Estimated by a model fitted to DFT

estimated r2SCAN+rVV10 run on P63/mmc Ti3Al(0001)/R-3 ZnPdF6(0001) junction (remark: this method failed a lab check: work of separation) finished: work of separation W_sep = 8.2 J/m^2
estimated r2SCAN+rVV10 run on I41md TaAs(103)/Pm-3m TbZn(110) junction finished: work of separation W_sep = 2.5 J/m^2
estimated r2SCAN+rVV10 run on Pnma PtGe(001)/Pm-3m YAg(110) junction finished: work of separation W_sep = 2.6 J/m^2
estimated r2SCAN+rVV10 run on Ir(001) on PtCoO2(01−12) (delafossite structure) (remark: this method has passed no lab check, and failed one on pairs that react) finished: work of separation W_sep = 3.1 J/m^2
estimated r2SCAN+rVV10 run on Pm-3m YPd3(100)/R-3m NaErS2(0001) junction (remark: this method failed a lab check: work of separation) finished: work of separation W_sep = 1 J/m^2
estimated r2SCAN+rVV10 run on F-43m TmNiSb(110)/I-42d CuGaS2(110) junction finished: work of separation W_sep = 1.4 J/m^2
estimated r2SCAN+rVV10 run on F-43m ZnTe(110)/Fd-3m Lu2Sn2O7(110) junction finished: work of separation W_sep = 0.5 J/m^2
estimated r2SCAN+rVV10 run on P6222 NbSi2(10-10)/Pna21 BiInO3(100) junction (remark: this method failed a lab check: work of separation) finished: work of separation W_sep = 2.2 J/m^2